Estimated by a model fitted to DFT

compound & space group & system & functional & result \\
\hline
CaF2 & Fm-3m & interstitially diffusing Ga with charge +3, fluorite-type & surrogate HSE06 & activation energy for migration 2.04 eV \\
ZrSiO4 & - & interstitial C atom in charge state +4, zircon-type & ML-predicted r2SCAN & migration barrier 1.92 eV \\
Cu2O & Pn-3m & Ta migration by the interstitial mechanism, cuprite, charge +5 & estimated HSE06 & migration barrier 1.24 eV \\
ZrO2 & P42/nmc & Al_int, q = +3, tetragonal & ML-predicted r2SCAN & migration barrier 2.11 eV \\
rutile TiO2 & - & interstitial Lu carrying total charge +3 & estimated r2SCAN & long-range migration barrier 1.56 eV \\
ZnTe & F-43m & migration of interstitial Ta, zinc-blende, charge +2 & ML-estimated HSE06 & migration enthalpy 1.6 eV \\
WC-type TaN & - & Cr(N) diffusing via V(N) & surrogate r2SCAN & migration energy 4.74 eV \\
SrTiO3 & - & Si on O moving with a neighbouring V_O in the 0 charge state, tetragonal & estimated HSE06 & migration barrier 1.68 eV \\
Al2O3 & R-3c & interstitial Lu diffusion, corundum, charge +3 & ML-predicted r2SCAN & activation energy for migration 3.94 eV \\
rock-salt TiC & - & substitutional W on the Ti sublattice diffusing with a Ti vacancy & ML-r2SCAN & rate-limiting migration barrier 5.55 eV \\
GaSb & - & interstitial Co atoms [+1], zinc-blende & ML-estimated r2SCAN & kinetic barrier to long-range diffusion 0.38 eV \\
La2O3 & P-3m1 & diffusing Pd interstitials in the +2 charge state, hexagonal & estimated r2SCAN & migration enthalpy 1.49 eV \\
GaN & - & -1 state of diffusing H interstitials, wurtzite & ML-r2SCAN & hopping barrier for long-range diffusion 1.57 eV \\
SiC & F-43m & Fe migration by the vacancy mechanism, 3C, on C's site, paired with a vacancy of C, charge 0 & ML-predicted r2SCAN & long-range migration barrier 5.05 eV \\
rhombohedral YOF & - & Y-site Lu with an adjacent Y vacancy [-3] & estimated r2SCAN & migration barrier 3.2 eV \\
SnO & - & 0 state of Pd atom at an interstitial site, tetragonal & ML-HSE06 & kinetic barrier to long-range diffusion 0.69 eV \\
InGaZnO4 & P2/m & interstitial Lu atoms in charge state +3, ordered crystalline & ML-estimated r2SCAN & migration energy 1.56 eV \\
GeO$_2$ & #136 & vanadium hopping between interstitial positions, rutile, neutral charge state & estimated DFT-r2SCAN & migration barrier 0.76 eV \\
lanthanum aluminate (LaAlO$_3$) & R-3c & interstitial vanadium diffusion, rhombohedral, +1 charge state & estimated r2SCAN & migration barrier 1.63 eV \\
zinc-blende GaP & - & N(i), q = -1 & ML-estimated HSE06 & migration enthalpy 1.65 eV \\
SnO2 & P42/mnm & Pd interstitial with charge 0, rutile & ML-estimated HSE06 & hopping barrier for long-range diffusion 0.39 eV \\
MgO & Fm-3m & Br migration by the vacancy mechanism, rock-salt, on O's site, paired with a vacancy of O, charge +3 & surrogate HSE06 & hopping barrier for long-range diffusion 2.37 eV \\
C54 TiSi2 & - & substitutional Ag on the Si sublattice diffusing with a Si vacancy & ML-r2SCAN & migration barrier 1.4 eV \\
polar orthorhombic HfO2 & - & interstitially diffusing N, q = +3 & estimated r2SCAN & activation energy for migration 0.93 eV \\